Surrogate-model predictions

formula, symmetry, system, theory, result
GeO2, -, "diffusing Pd interstitials carrying total charge +2, rutile", surrogate HSE06, migration barrier 1.05 eV
CdTe, F-43m, "interstitial Cr diffusion, zinc-blende, charge +2", estimated r2SCAN, migration energy 0.63 eV
SiC, F-43m, "W_C bound to a nearest-neighbour C vacancy in charge state +1, 3C", surrogate r2SCAN, kinetic barrier to long-range diffusion 5.14 eV
MgO, -, "He in interstitial configuration in charge state +2, rock-salt", estimated r2SCAN, long-range migration barrier 1.17 eV
rock-salt TiN, -, vacancy-assisted Cr on N sites (with V_N), surrogate r2SCAN, migration barrier 3.56 eV
ZnSe, F-43m, "mobile interstitial P in the -1 charge state, zinc-blende", surrogate r2SCAN, diffusion barrier 0.81 eV
bixbyite Sc2O3, -, Mn in interstitial configuration with charge +2, ML-estimated HSE06, activation energy for migration 0.99 eV
monoclinic ZrO2, -, Zn atom at an interstitial site in the +2 charge state, ML-estimated HSE06, kinetic barrier to long-range diffusion 2.1 eV
HfO2, Pca21, "Fe_i carrying total charge 0, polar orthorhombic", ML-r2SCAN, migration barrier 1.57 eV
BeO, P63mc, "In on interstitial sites in charge state +3, wurtzite", ML-estimated r2SCAN, rate-limiting migration barrier 1.97 eV
wurtzite ZnO, -, Ru interstitial [+3], ML-HSE06, migration barrier 1.36 eV
Ni, Fm-3m, "Ru migration by the vacancy mechanism, fcc, on Ni's site, paired with a vacancy of Ni", surrogate r2SCAN, hopping barrier for long-range diffusion 1.45 eV